Output of a DFT surrogate for materials that may not exist.

At the ML-r²SCAN level, Sc6Ni15Hf7 (No. 166) shows a V/N of 15.3 Å3/atom.

According to ML-r²SCAN+rVV10, Ag2ZnSiSe4 (No. 121) (temperature: 300 K) has a median phonon mean free path for heat conduction of 4.1 nm.

At the ML-r²SCAN + SOC level, V2Ir2GeSi (No. 6) shows a linear spin-splitting coefficient for holes of 0.0584 eV Å.

At the ML-r²SCAN level, RbLu4F13 (I-4) shows an effective g33 along the optimum direction of 39 mV m/N.